Machine-learning estimates, not calculations

Al3Sc(111)/NbN(001) interface
functional: estimated r²SCAN+rVV10
remark: this method has passed no lab check, and failed one on pairs that react
work of separation: 1.78 J/m²

LaInO3(100) (Pnma) with a Rh(100) (Fm-3m) overlayer
functional: estimated r²SCAN+rVV10
remark: this method failed a lab check: work of separation
work of separation: 2.07 J/m²

Te2SO7(010) (Pmn21) with an AuZn(100) (Pm-3m) overlayer
functional: estimated r²SCAN+rVV10
remark: this method failed a lab check: work of separation
work of separation: 0.5 J/m²

CsCl(110) (Pm-3m) with a ZnAl2O4(110) (Fd-3m) overlayer
functional: estimated r²SCAN+rVV10
work of separation: 0.6 J/m²

YGe(001) (Cmcm) with a HfMo2(100) (Fd-3m) overlayer
functional: estimated r²SCAN+rVV10
work of separation: 3.13 J/m²

P63/mmc PtSb(10-11) on P-62m Pd2Ge(10-10)
functional: estimated r²SCAN+rVV10
work of separation: 2.5 J/m²

CsPbBr3(110) (Pm-3m) with a LaGa2(10-11) (P6/mmm) overlayer
functional: estimated r²SCAN+rVV10
remark: this method failed a lab check: work of separation
work of separation: 0.69 J/m²

C2/m NbAs2(001) on Fm-3m HfC(100)
functional: estimated r²SCAN+rVV10
work of separation: 2.42 J/m²

Ti(0001)/PdSi(111) interface
functional: estimated r²SCAN+rVV10
remark: this method has passed no lab check, and failed one on pairs that react
work of separation: 4.06 J/m²

PdSb2(111) (Pa-3) with a LaRh2(111) (Fd-3m) overlayer
functional: estimated r²SCAN+rVV10
work of separation: 2.85 J/m²

P63/mmc MnAs(10-10) on I4/mmm Cs2HgO2(001)
functional: estimated r²SCAN+rVV10
remark: this method failed a lab check: work of separation
work of separation: 0.29 J/m²

Pm-3m VIr3(111) on R-3m Ba3P2O8(0001)
functional: estimated r²SCAN+rVV10
remark: this method failed a lab check: work of separation
work of separation: 0.7 J/m²

HgCdTe2(100) (P-4m2) [zincblende (110)] with a TiC(100) (Fm-3m) overlayer
functional: estimated r²SCAN+rVV10
remark: this method failed a lab check: work of separation
work of separation: 0.47 J/m²

P63mc ZnO(11-20) on F-43m LiAlSi(110)
functional: estimated r²SCAN+rVV10
work of separation: 1.47 J/m²

Pt3Sn(111)/WSi-terminated W5Si3(110) interface
functional: estimated r²SCAN+rVV10
remark: this method has passed no lab check, and failed one on pairs that react
work of separation: 3.97 J/m²

CaO(100) (Fm-3m) with a HoTe(100) (Fm-3m) overlayer
functional: estimated r²SCAN+rVV10
remark: this method failed a lab check: work of separation
work of separation: 0.48 J/m²

CuAu(101) on Sc-ended ScB2(11−21) (aluminium diboride structure)
functional: estimated r²SCAN+rVV10
remark: this method has passed no lab check, and failed one on pairs that react
work of separation: 2.38 J/m²

LaPd3(111) (Pm-3m) with a Pt2Ge(11-21) (P-62m) overlayer
functional: estimated r²SCAN+rVV10
work of separation: 2.92 J/m²

Ni3Sn4(001) (C2/m) with a TiTe2(0001) (P-3m1) overlayer
functional: estimated r²SCAN+rVV10
work of separation: 0.79 J/m²

IrGe(011) (Pnma) with a Ni2Ge(100) (Pnma) overlayer
functional: estimated r²SCAN+rVV10
work of separation: 2.49 J/m²

SrPd2(111) (Fd-3m) with an YSi2(10-10) (P6/mmm) overlayer
functional: estimated r²SCAN+rVV10
work of separation: 2.43 J/m²

RbNdSe2(10-11) (R-3m) with a Ta3B2(111) (P4/mbm) overlayer
functional: estimated r²SCAN+rVV10
remark: this method failed a lab check: work of separation
work of separation: 1.45 J/m²

GeTe(110) (Fm-3m) with a LaRh(111) (Cmcm) overlayer
functional: estimated r²SCAN+rVV10
remark: this method failed a lab check: work of separation
work of separation: 1.62 J/m²

TaNi2(112) (I4/mmm) with a V3S(100) (I-42m) overlayer
functional: estimated r²SCAN+rVV10
work of separation: 4.68 J/m²